# ML estimates

ML-r2SCAN+rVV10 gives H₁₅C₁₆S₅N₃O₅ (space group P1̄) a bulk modulus of 15 GPa.
ML-r²SCAN predicts that a (1 0 1)-oriented surface of Nb-Pt compound NbPt (space group P4/mmm) has an energy of sulfur adsorption with the regularized-restored SCAN (r²SCAN) functional of -3.0 eV.
ML-r2SCAN with hybrid band edges gives a-Si₀.₈P₀.₂O₁.₂₈N₀.₅₅/Si₃Ge (remark: a learned potential made the glass; this method failed a lab check) a conduction band offset E_c(Si₀.₈P₀.₂O₁.₂₈N₀.₅₅) − E_c(Si₃Ge) of 3.1 eV.
ML-r2SCAN+rVV10 predicts that a (1 0 2̄)-oriented surface of KZr₂F₉ (potassium zirconium fluoride) (space group P1̄) has a VBM depth below vacuum of 9.5 eV.
ML-r2SCAN+rVV10 with HSE06 band edges predicts that the single-layer PtS₂/Cd (101̄0) interface (remark: this method failed a lab check) has a Schottky barrier to the conduction band of 0.7 eV.
ML-r2SCAN+rVV10 with HSE06 band edges gives P6/mmm LaCu2(10-11) on I4/mmm Ba2ZrO4(001) (remark: this method failed a lab check) a Schottky barrier to the conduction band of 0.5 eV.
ML-r²SCAN predicts that the Ti-Sc-Sn compound TiScSn₄ (space group I4/mcm) has a predicted E_gap of 0.0 eV.
an ML model of a dielectric-dependent hybrid with spin–orbit coupling gives NaTa0.5Sb0.5O3/Ba0.5Pb0.5TiO3 on Ba0.5Pb0.5TiO3(001) (remark: this method failed a lab check) a conduction band offset E_c(Ba₀.₅Pb₀.₅TiO₃) − E_c(NaTa₀.₅Sb₀.₅O₃) of -1.0 eV.
ML-r²SCAN predicts that the interface between VRh₃ and AlP (110) has a γ_int of 0.3 J/m^2.
ML-r²SCAN gives the interface between La₅Si₃ and AlGaN₂ (0001) a γ_int of 0.5 J/m^2.
ML-r²SCAN predicts that W₅B₄C₃ (space group R3m) has a modulus of rigidity of 249 GPa.
ML-r2SCAN+rVV10 predicts that Ca₂AlGeTe₄ (space group R3̄m) (temperature: 300) has an average lattice thermal conductivity κ_L at room temperature without isotope scattering (Boltzmann transport equation, r2SCAN) of 1.2 W m⁻¹ K⁻¹.
ML-r2SCAN+rVV10 gives the rhombohedral Ni₃Se₂ (101̄1)/cubic PbSe (110) interface (remark: this method failed a lab check) a work of separation W_sep of 0.7 J/m^2.
ML-r2SCAN+U+rVV10 gives K4Co3HgSb3AsCl24 (space group P3) an electron band mass of 6 m0.
ML-r²SCAN predicts that Sr₈Ag₈PoSe₇F₈ (space group P1̄) has a bulk modulus of 56 GPa.
ML-r2SCAN+rVV10 predicts that the cubic CeO₂ (111)/hexagonal InN (0001)B interface, fit 2 (remark: this method failed a lab check) has a work of separation W_sep of 1.5 J/m^2.